Machine-learning estimates, not calculations

[ML-predicted r2SCAN+rVV10] P-3m1 Mg3Sb2(10-11) on Cmce Bi2TeO6(110): interfacial work of separation = 1.65 J/m2
[ML-predicted r2SCAN+rVV10] InSe(0001) [R3m] on a SrZn2P2(0001) [P-3m1] substrate: interfacial work of separation = 0.48 J/m2
[ML-predicted r2SCAN+rVV10] R-3m SrSn2As2(0001) on C2/m In2Ge2O7(010) (remark: this method failed a lab check: work of separation): interfacial work of separation = 0.87 J/m2
[ML-predicted r2SCAN+rVV10] Nb2Se3(10-1) [P21/m] on a NaH(100) [Fm-3m] substrate (remark: this method failed a lab check: work of separation): interfacial work of separation = 0.59 J/m2
[ML-predicted r2SCAN+rVV10] Pd7Se2(001) [P21/c] on a CoGe(110) [C2/m] substrate: interfacial work of separation = 2.77 J/m2
[ML-predicted r2SCAN+rVV10] NbIr3(111) [Pm-3m] on a ScNi2(110) [Fd-3m] substrate: interfacial work of separation = 4.65 J/m2
[ML-predicted r2SCAN+rVV10] Bi2Ru2O7(111) [Fd-3m] on a MgS(100) [Fm-3m] substrate (remark: this method failed a lab check: work of separation): interfacial work of separation = 0.89 J/m2
[ML-predicted r2SCAN+rVV10] NbIr(101) [P4/mmm] on a ZrGeO4(001) [I41/a] substrate (remark: this method failed a lab check: work of separation): interfacial work of separation = 2.1 J/m2
[ML-predicted r2SCAN+rVV10] ThN(111) [Fm-3m] on a NdMg2(111) [Fd-3m] substrate: interfacial work of separation = 2.71 J/m2
[ML-predicted r2SCAN+rVV10] Ta5B6(010) [Cmmm] on a CdS(11-20) [P63mc] substrate (remark: this method failed a lab check: work of separation): interfacial work of separation = 1.28 J/m2
[ML-predicted r2SCAN+rVV10] HgIn(10-14) [R-3m] on a LaPd3(100) [Pm-3m] substrate: interfacial work of separation = 2.78 J/m2
[ML-predicted r2SCAN+rVV10] NbGe2(0001) [P6222] on a CaMg2As2(0001) [P-3m1] substrate (remark: this method failed a lab check: work of separation): interfacial work of separation = 1.22 J/m2
[ML-predicted r2SCAN+rVV10] MoP(0001) [P-6m2] on a KCuO2(110) [Cmcm] substrate (remark: this method failed a lab check: work of separation): interfacial work of separation = 3.63 J/m2
[ML-predicted r2SCAN+rVV10] P63/mmc Lu(10-10) on Cmc21 Si2N2O(110) (remark: this method failed a lab check: work of separation): interfacial work of separation = 2.91 J/m2
[ML-predicted r2SCAN+rVV10] I41md NbAs(103) on P21/m HfS3(001) (remark: this method failed a lab check: work of separation): interfacial work of separation = 0.67 J/m2
[ML-predicted r2SCAN+rVV10] P42/mnm IrO2(110) on Fm-3m Ag(110): interfacial work of separation = 1.78 J/m2